Rough figures, taken from calculations and perturbed at random

At the approximate HSE level, Lu on Hf's site next to Si on Hf's site in monoclinic HfO2 in P21/c shows an association energy (neutral defects, energy released on pairing) of 1.36 eV.

At the approximate r²SCAN level, V_Si-mediated N_Si diffusion in 4H-SiC (+1 charge state) (remark: In r2SCAN a form with the empty site further from the guest, or the host further rearranged, lies up to 0.9 eV below the lowest compact form; In r2SCAN the search met a form with two or more host atoms on other elements' sites, 7.3 eV under the path's top; The program warned of excitonic_instability at the lowest form or on the highest hop, so an electronic state may not be the lowest; At the highest saddle the closed shell isn't the lowest electronic state) shows an E_mig within the (0 0 1) plane of 6.81 eV.

At the approximate HSE level, the N_O-N_O associate in ordered Hf0.5Zr0.5O2 in No. 7 (ordered alloy phase) shows an association energy (N_O^{+} + N_O^{2+} → (N_O–N_O)^{3+}, energy released on pairing) of 3.25 eV.